Machine-learning estimates, not calculations

Formula & Space group & Case & Theory & Pair binding energy (energy cost of separating the pair) for (Cu_Si–Na_i)²⁻ formed from Cu_Si³⁻ + Na_i⁺ [eV] \\
\hline
α-quartz silicon dioxide & P3221 & complex of interstitial Na and Cu on the Si site (Na_i–Cu_Si) & ML-predicted HSE06 & 3.39 \\